# A fitted model's guesses for known or invented materials

ML-DFT-r2SCAN run on Sr2Fe7AlAs3 [I-4m2] finished: bulk elastic modulus = 78 GPa
ML-r²SCAN+rVV10 run on La5Si2As2 [Cmce] finished: bulk elastic modulus = 63 GPa
ML-DFT-r2SCAN run on Ag₂GaTi₂ [P4mm] finished: bulk elastic modulus = 114 GPa
ML-DFT-r2SCAN run on Ag₁₂B₂C₂V₄Yb [R3̄m] finished: bulk elastic modulus = 117 GPa
ML-DFT-r2SCAN run on Fe₇Zn₈ [P2/m] finished: bulk elastic modulus = 126 GPa
ML-DFT-r2SCAN run on Co3PbN [Pm-3m] finished: bulk elastic modulus = 183 GPa
ML-DFT-r2SCAN run on BaGa₂Ni₄P₄Sr₂ [P4₂/mnm] finished: bulk elastic modulus = 79 GPa
ML-DFT-r2SCAN run on B₄BiRu₄ [I4₁/acd] finished: bulk elastic modulus = 222 GPa